# Estimates from a network trained on simulations for known or invented materials

ML-DFT (r2SCAN) gives Zr₅InPb₃ (11-20) (#193) a surface energy of 1.40 J m⁻².
ML-DFT (r2SCAN) gives LaScIr₂Ga₂ (10-10) (#164) a surface energy of 1.61 J m⁻².
ML-DFT (r2SCAN) gives the (001) surface of Mg3Pd12Bi (P4/mmm) a surface energy of 1.31 J m⁻².
ML-r2SCAN+rVV10 gives Mo₁₃O₃₃ (210) (#5) a surface energy of 0.96 J m⁻².